| compound | functional | remark | ideal work of separation (W_sep) [J/m^2] |
|---|---|---|---|
| Cr(110) coating on TiAl-terminated Ti₃AlC(111) | ML-r2SCAN+rVV10 | this method failed a lab check | 4.61 |
| Ag(111) coating on Mo₂N(001) | ML-r2SCAN+rVV10 | this method failed a lab check | 2.29 |
| Ta(110) on InTaO4(−111) (wolframite structure) | ML-r2SCAN+rVV10 | this method failed a lab check | 2.73 |
| W(110) on MoO2(−101) (tugarinovite structure) | ML-r2SCAN+rVV10 | this method failed a lab check | 3.02 |
| W(110) coating on Ca-terminated CaSnO₃(010) | ML-r2SCAN+rVV10 | this method failed a lab check | 1.44 |
| Pb(111) coating on CdF₂(110) | ML-r2SCAN+rVV10 | this method failed a lab check | 0.71 |
| Rh(001) coating on Ta-terminated tungsten carbide-structured TaN(0001) | ML-r2SCAN+rVV10 | this method failed a lab check | 6.59 |
| V(110) coating on LiF(001) | ML-r2SCAN+rVV10 | this method failed a lab check | 0.33 |
| Pt(001) coating on Al-terminated Ta₂AlC(0001) | ML-r2SCAN+rVV10 | this method failed a lab check | 5.41 |
| Ca(111) coating on B-terminated ReB₂(0001) | ML-r2SCAN+rVV10 | this method failed a lab check | 2.62 |
| Pt₃Sn(111) coating on TiO2-terminated BaTiO₃(001) | ML-r2SCAN+rVV10 | this method failed a lab check | 1.20 |
| Ir(001) coating on TiSi-terminated Ti₅Si₃(101̄1) | ML-r2SCAN+rVV10 | this method failed a lab check | 5.51 |
| Os(0001) on SrF2(110) (fluorite structure) | ML-r2SCAN+rVV10 | this method failed a lab check | 0.51 |
| Cu(001) coating on VN(110) | ML-r2SCAN+rVV10 | this method failed a lab check | 2.84 |
| Cu(001) coating on ZrSi(111) | ML-r2SCAN+rVV10 | this method failed a lab check | 3.03 |
| Ti(0001) coating on W₂C(101) | ML-r2SCAN+rVV10 | this method failed a lab check | 5.44 |